Machine-learning estimates for known or invented materials (not calculations):

We ran ML-r2SCAN and r2SCAN+rVV10 on CaBiAlS4 (C2/m) and found that its ion-clamped dielectric constant is 6.10.

We ran ML-r2SCAN+rVV10 on amorphous Sn50Zn36Mo14 oxide (remark: a learned potential made the glass) and found that its formation energy E_f is -1.81 eV atom⁻¹.